non-crystalline germanium-antimony-selenium-sulfur (26 at.% Ge, 5 at.% Sb, 35 at.% Se and 34 at.% S) by an ML model of a learned potential -> mass density ρm 3.4 g/cm3
non-crystalline Si28.8Sr6.8O64.4 by an ML model of a learned potential -> mass density ρm 2.7 g/cm3
non-crystalline germanium-arsenic-sulfur (17 at.% Ge, 29 at.% As and 54 at.% S) by an ML model of a learned potential -> mass density ρm 3.0 g/cm3
non-crystalline La23.6Si10.1Ta3.7O57.5N5 by an ML model of a learned potential -> mass density ρm 5.7 g/cm3
non-crystalline Si13.8Al10.8Ta9.1O66.4 by an ML model of a learned potential -> mass density ρm 3.8 g/cm3
non-crystalline gallium-germanium-arsenic-tellurium-sulfur (23 at.% Ga, 5 at.% Ge, 27 at.% As, 26 at.% Te and 19 at.% S) by an ML model of a learned potential -> mass density ρm 4.6 g/cm3
non-crystalline gallium-silicon-selenium-sulfur (35 at.% Ga, 5 at.% Si, 55 at.% Se and 5 at.% S) by an ML model of a learned potential -> mass density ρm 4.2 g/cm3
non-crystalline arsenic-selenium-sulfur (43 at.% As, 32 at.% Se and 25 at.% S) by an ML model of a learned potential -> mass density ρm 3.7 g/cm3
non-crystalline aluminum-germanium-arsenic-tellurium-selenium (8 at.% Al, 13 at.% Ge, 6 at.% As, 63 at.% Te and 10 at.% Se) by an ML model of a learned potential -> mass density ρm 5.1 g/cm3
non-crystalline Si16.9Al12.8Y7.9O58.1N4.4 by an ML model of a learned potential -> mass density ρm 3.2 g/cm3
non-crystalline germanium-arsenic-tellurium (34 at.% Ge, 20 at.% As and 46 at.% Te) by an ML model of a learned potential -> mass density ρm 5.2 g/cm3
non-crystalline bismuth-silicon-tellurium (13 at.% Bi, 23 at.% Si and 64 at.% Te) by an ML model of a learned potential -> mass density ρm 4.8 g/cm3
non-crystalline Si27.5Al11.2O39.8N21.4 by an ML model of a learned potential -> mass density ρm 2.7 g/cm3
silicon lanthanum aluminum yttrium oxide glass (Si₀.₄₄La₀.₃₅Al₀.₁₂Y₀.₀₉O₁.₇₂) by an ML model of a learned potential -> mass density ρm 4.2 g/cm3
non-crystalline Si21Y10.5Sr7.4O53.2N7.9 by an ML model of a learned potential -> mass density ρm 3.7 g/cm3
amorphous Sb65Mg35 oxynitride with 30% N by an ML model of a learned potential -> mass density ρm 4.7 g/cm3
non-crystalline germanium-antimony-selenium (45 at.% Ge, 12 at.% Sb and 43 at.% Se) by an ML model of a learned potential -> mass density ρm 4.9 g/cm3
non-crystalline titanium-germanium-tellurium (10 at.% Ti, 25 at.% Ge and 65 at.% Te) by an ML model of a learned potential -> mass density ρm 5.2 g/cm3
non-crystalline Si23.7Sc8.6Mg3.6O64 by an ML model of a learned potential -> mass density ρm 2.6 g/cm3
amorphous Si48La45Ta7 oxynitride with 40% N by an ML model of a learned potential -> mass density ρm 5.1 g/cm3
non-crystalline Sc26Al14O60 by an ML model of a learned potential -> mass density ρm 3.6 g/cm3
amorphous Sb85Al15 oxide by an ML model of a learned potential -> mass density ρm 4.3 g/cm3
non-crystalline Mg19.8Al19Si4.3O56.9 by an ML model of a learned potential -> mass density ρm 2.8 g/cm3
amorphous Si63Al34Ti3 oxynitride with 25% N by an ML model of a learned potential -> mass density ρm 2.7 g/cm3